# Approximate values from a learned model for possibly hypothetical materials (not first-principles results)

Q: What does ML-r2SCAN+rVV10 give for BrF$_3$H$_{10}$N$_{14}$O$_4$ [P$\bar{1}$]?
A: The mean electron mass is 10.2 m_e.

Q: What does ML-r2SCAN give for H$_{12}$N$_{14}$Rb$_2$SnTi$_6$ [R$\bar{3}$]?
A: The mean electron mass is 2.8 m_e.

Q: What does ML-r2SCAN+rVV10 give for CuNbS$_4$Tl$_2$ [P$\bar{4}$2m]?
A: The mean electron mass is 1.02 m_e.

Task: estimate the ML-r2SCAN+U result for NiSnF4 [P-1].
Answer: mean electron mass 1.76 m_e

Task: estimate the ML-r2SCAN+rVV10 result for AgBiBr$_6$Na$_2$ [R3].
Answer: mean electron mass 0.97 m_e

Q: What does ML-r2SCAN+rVV10 give for Cd$_2$GaLaSe$_5$ [Cmc2$_1$]?
A: The mean electron mass is 0.183 m_e.

Q: What does ML-r2SCAN give for Mo2SiO5 [R-3c]?
A: The mean electron mass is 2.39 m_e.

Task: estimate the ML-r2SCAN result for AlBa$_3$N$_3$ [P1].
Answer: mean electron mass 0.95 m_e

Q: What does ML-r2SCAN give for Bi2ScAlO6 [No. 14]?
A: The mean electron mass is 0.61 m_e.

Task: estimate the ML-r2SCAN+rVV10 result for CrH$_6$Mo$_2$N$_6$ [P6$_3$/mcm].
Answer: mean electron mass 1.28 m_e

Q: What does ML-r2SCAN+rVV10 give for C$_6$H$_{10}$O$_5$ [C2]?
A: The mean electron mass is 5.8 m_e.

Q: What does ML-r2SCAN+U give for CsHf$_3$Na$_4$O$_{12}$Rb$_3$Th [P$\bar{1}$]?
A: The mean electron mass is 0.53 m_e.

Q: What does ML-r2SCAN+rVV10 give for Cl$_6$EuTlY [P312]?
A: The mean electron mass is 1.37 m_e.

Task: estimate the ML-r2SCAN+rVV10 result for C$_{13}$H$_{11}$N$_3$O$_3$S [C2].
Answer: mean electron mass 7.1 m_e

Q: What does ML-HSE06 with spin-orbit coupling where it matters, over all directions give for GdMoO$_5$Y [P4/m] (carriers: electrons)?
A: The mean electron mass is 1.40 m_e.

Task: estimate the ML-r2SCAN+U result for Mg$_2$O$_8$Ta$_2$V [C2/c].
Answer: mean electron mass 5.8 m_e

Q: What does ML-r2SCAN+rVV10 give for GeSe$_3$Sn [P2$_1$/c]?
A: The mean electron mass is 0.60 m_e.

Q: What does ML-r2SCAN give for BaO$_6$Ra$_2$Te [Fm$\bar{3}$m]?
A: The mean electron mass is 0.40 m_e.

Q: What does ML-r2SCAN+rVV10 give for C$_7$H$_5$IN$_2$S [P$\bar{1}$]?
A: The mean electron mass is 4.7 m_e.

Q: What does ML-r2SCAN give for La$_3$Li$_4$O$_8$Rh [R$\bar{3}$m]?
A: The mean electron mass is 1.41 m_e.

Q: What does ML-r2SCAN+U give for Ba2BiCoO5 [Pnma]?
A: The mean electron mass is 19.4 m_e.

Task: estimate the ML-r2SCAN result for Br$_6$InLi$_3$ [R3].
Answer: mean electron mass 0.78 m_e

Q: What does ML-r2SCAN+U+rVV10 give for Fr6Fe3Br14 [C2]?
A: The mean electron mass is 20.9 m_e.

Q: What does ML-r2SCAN+rVV10 give for C$_{18}$H$_{13}$BrSe [P$\bar{1}$]?
A: The mean electron mass is 4.4 m_e.

Task: estimate the ML-r2SCAN+rVV10 result for CsBr7 [Pnma].
Answer: mean electron mass 1.78 m_e

Q: What does ML-r2SCAN+rVV10 give for H23C8Br3N8O5 [C2/c]?
A: The mean electron mass is 6.3 m_e.

Q: What does ML-r2SCAN give for As$_4$Nb$_2$O$_{11}$ [P$\bar{1}$]?
A: The mean electron mass is 3.4 m_e.

Q: What does ML-r2SCAN give for Au$_3$BaBi$_4$LaTh [Cc]?
A: The mean electron mass is 0.270 m_e.

Task: estimate the ML-r2SCAN result for Ag$_2$F$_{11}$La [Ibam].
Answer: mean electron mass 4.1 m_e

Q: What does ML-r2SCAN+rVV10 give for Cl$_3$OPa [C2/m]?
A: The mean electron mass is 28 m_e.

Task: estimate the ML-r2SCAN result for Fe3CrSe4 [P-43m].
Answer: mean electron mass 2.9 m_e

Q: What does ML-r2SCAN give for O$_{16}$ScTi$_4$TlZr$_3$ [P1]?
A: The mean electron mass is 5.7 m_e.